Rough figures, taken from calculations and perturbed at random

* bixbyite Y2O3, Ca replacing an Y atom next to an O vacancy: approximate HSE06 binding energy (positive if they attract) (Ca_Y(-1) + v_O(0) → Ca_Y–v_O(-1)) -0.07 eV
* HfZrO4 [Pc], Ga on Hf's site next to Ti on Hf's site, an ordered alloy: approximate HSE06 binding energy of the complex formed via Ga_Hf(-1) + Ti_Hf(-2) → Ga_Hf–Ti_Hf(-3) 0.16 eV
* alpha-quartz SiO2, substitutional P on the Si site and a single Ga atom replacing Si side by side: approximate HSE06 neutral complex dissociation energy 7.01 eV
* monoclinic HfO2, Ba on Hf's site next to Zr on Hf's site: approximate HSE06 complex binding energy with E_F at the conduction band's bottom 0.07 eV
* wurtzite GaN, In_Ga-Sc_Ga complex: approximate HSE06 complex binding energy, In_Ga(0) + Sc_Ga(0) → In_Ga–Sc_Ga(0) 0.34 eV